Task: estimate the ML-RPBE result for the (001) surface of CuSn2Bi3 in P4bm.
Answer: adsorption energy of atomic oxygen at the GGA-RPBE level 1.01 eV

Q: What does an ML model of the study of adsorption in HSE06+D4 (starting from r²SCAN's structures) give for the (11-1) surface of Ho2Mn2C3 in C2/m?
A: The energy of adsorption of hydrogen from D4-corrected HSE06 is -1.06 eV.

Q: What does ML-RPBE give for a (100)-oriented surface of tetragonal Sr<sub>4</sub>Hg<sub>3</sub>Sb in I4/mmm?
A: The adsorption energy of atomic sulfur at the GGA-RPBE level is -1.91 eV.

Q: What does ML-DFT (r2SCAN) give for a (101)-oriented surface of tetragonal RbLaZrO<sub>4</sub> in P-42<sub>1</sub>m?
A: The H<sub>2</sub>O adsorption energy (r2SCAN) is -1.02 eV.

Task: estimate the ML model of the study of adsorption in HSE06+D4 (starting from r²SCAN's structures) result for a (01-11)-oriented surface of A-type scandium oxide.
Answer: energy of adsorption of hydrogen from D4-corrected HSE06 1.17 eV

Q: What does ML-DFT (r2SCAN) give for a (11-23)-oriented surface of WC-type zirconium monotelluride?
A: The H<sub>2</sub>O adsorption energy (r2SCAN) is -1.17 eV.

Q: What does an ML model of the study of adsorption in HSE06 (starting from r²SCAN's structures) give for the (100) surface of RhGeAs in P2/m?
A: The hydrogen adsorption energy calculated with the HSE06 hybrid functional is -0.15 eV.

Q: What does an ML model of the study of adsorption in HSE06 (starting from r²SCAN's structures) give for a (107)-oriented surface of tetragonal Zr<sub>3</sub>Cu<sub>4</sub>Ge<sub>6</sub> in I4/mmm?
A: The oxygen adsorption energy calculated with the HSE06 hybrid functional is -1.01 eV.

Task: estimate the ML-RPBE result for a (103)-oriented surface of tetragonal ScNi<sub>2</sub>P<sub>2</sub> in I4/mmm.
Answer: adsorption energy of atomic hydrogen at the GGA-RPBE level 0.31 eV

Task: estimate the ML-DFT (r2SCAN) result for the (100) surface of CoGeO4 in Cmmm.
Answer: CO adsorption energy (r2SCAN) -1.00 eV

Task: estimate the ML model of the study of adsorption in HSE06 (starting from r²SCAN's structures) result for a (111)-oriented surface of orthorhombic Ti<sub>2</sub>TaAl in Cmcm.
Answer: sulfur adsorption energy calculated with the HSE06 hybrid functional -3.54 eV

Q: What does ML-RPBE give for a (103)-oriented surface of orthorhombic ordered Ba<sub>0.5</sub>Ca<sub>2.5</sub>Cu in Immm?
A: The *CO adsorption energy ΔE from RPBE is -1.08 eV.

Q: What does ML-BEEF-vdW, on RPBE's structures give for the (102) surface of ZnGeAs2 in I-42d?
A: The E<sub>ads</sub> of CO (BEEF-vdW) is -0.32 eV.

Q: What does an ML model of the study of adsorption in HSE06+D4 (starting from r²SCAN+rVV10's structures) give for a (110)-oriented surface of tetragonal Sr<sub>3</sub>InN<sub>3</sub> in P4/mmm?
A: The energy of adsorption of oxygen from D4-corrected HSE06 is 0.66 eV.

Q: What does ML-RPBE give for a (130)-oriented surface of orthorhombic CaNi<sub>5</sub>Al<sub>7</sub> in Imm2?
A: The *CO adsorption energy ΔE from RPBE is -1.60 eV.

Task: estimate the ML-RPBE result for a (0001)-oriented surface of rhombohedral Pd<sub>2</sub>NiAl in R-3m.
Answer: adsorption energy of atomic hydrogen at the GGA-RPBE level -0.16 eV

Q: What does ML-DFT (r2SCAN) give for a (109)-oriented surface of tetragonal Sr<sub>3</sub>Ca<sub>4</sub> in I4/mmm?
A: The E<sub>ad</sub> of F using r²SCAN is -3.36 eV.

Q: What does an ML model of the study of adsorption in HSE06 (starting from r²SCAN's structures) give for a (103)-oriented surface of tetragonal SmGa<sub>2</sub>In<sub>2</sub> in I4/mmm?
A: The CO adsorption energy (HSE06) is -0.56 eV.

Q: What does ML-RPBE give for a (11-2)-oriented surface of monoclinic La<sub>4</sub>AuAl in P2<sub>1</sub>/m?
A: The adsorption energy of atomic oxygen at the GGA-RPBE level is -3.04 eV.

Task: estimate the ML-RPBE result for a (001)-oriented surface of monoclinic TiTaNi<sub>3</sub> in C2/m.
Answer: adsorption energy of atomic oxygen at the GGA-RPBE level -1.40 eV

Task: estimate the ML model of the study of adsorption in HSE06 (starting from r²SCAN's structures) result for a (110)-oriented surface of tetragonal Pd<sub>4</sub>Cu<sub>3</sub>Ge in I4/mmm.
Answer: CH<sub>3</sub> adsorption energy (HSE06) 0.83 eV

Task: estimate the ML-DFT (r2SCAN) result for a (010)-oriented surface of orthorhombic Mn<sub>3</sub>NiGe<sub>2</sub> in Ibam.
Answer: E<sub>ad</sub> of Cl using r²SCAN -1.23 eV

Q: What does an ML model of the study of adsorption in HSE06 (starting from r²SCAN's structures) give for a (100)-oriented surface of tetragonal K<sub>2</sub>NiO<sub>2</sub> in I4/mmm?
A: The nitrogen adsorption energy calculated with the HSE06 hybrid functional is 2.35 eV.

Q: What does an ML model of the study of adsorption in HSE06+D4 (starting from r²SCAN's structures) give for a (11-20)-oriented surface of hexagonal TiNb<sub>4</sub>S<sub>8</sub> in P6<sub>3</sub>/mmc?
A: The E<sub>ads</sub> of COOH (HSE06+D4) is -1.90 eV.

Q: What does an ML model of the study of adsorption in HSE06+D4 (starting from r²SCAN's structures) give for a (3-2-12)-oriented surface of rhombohedral Nb<sub>6</sub>GaC in R-3?
A: The energy of adsorption of sulfur from D4-corrected HSE06 is -3.75 eV.

Q: What does an ML model of the study of adsorption in HSE06 (starting from r²SCAN+rVV10's structures) give for the (101) surface of NdCoSb2 in P4/nmm?
A: The CO adsorption energy (HSE06) is -1.48 eV.

Task: estimate the ML model of the study of adsorption in HSE06+D4 (starting from r²SCAN+rVV10's structures) result for a (110)-oriented surface of cubic Ni<sub>2</sub>CuRh in Fm-3m.
Answer: E<sub>ads</sub> of CO (HSE06+D4) -2.15 eV

Q: What does an ML model of the study of adsorption in HSE06+D4 (starting from r²SCAN's structures) give for a (210)-oriented surface of cubic Ti<sub>2</sub>TcBa in Fm-3m?
A: The energy of adsorption of nitrogen from D4-corrected HSE06 is -2.22 eV.

Q: What does ML-RPBE give for the (001) surface of BeZn2Si3As6 in C2?
A: The adsorption energy of atomic hydrogen at the GGA-RPBE level is -0.19 eV.

Q: What does ML-DFT (r2SCAN) give for a (112)-oriented surface of tetragonal Ga<sub>2</sub>Ge<sub>2</sub>Te in I4<sub>1</sub>/amd?
A: The E<sub>ad</sub> of S using r²SCAN is -0.66 eV.

Task: estimate the ML-RPBE result for the (110) surface of Fe2GdRu in Fm-3m.
Answer: adsorption energy of atomic nitrogen at the GGA-RPBE level -1.23 eV

Q: What does an ML model of the study of adsorption in HSE06+D4 (starting from r²SCAN+rVV10's structures) give for a (110)-oriented surface of orthorhombic NaF<sub>2</sub> in Pbcn?
A: The E<sub>ads</sub> of CO (HSE06+D4) is -0.62 eV.